Estimated by a model fitted to DFT

estimated r²SCAN+rVV10 predicts that monoclinic gallium oxide (100) with an orthorhombic aluminum tetraoxycarbide (010) overlayer has a work of separation (WoS) of 0.9 J m⁻². estimated r²SCAN+rVV10 predicts that monoclinic hafnium tritelluride (001) with a cubic YPt₃(100) overlayer has a work of separation (WoS) of 1.7 J m⁻².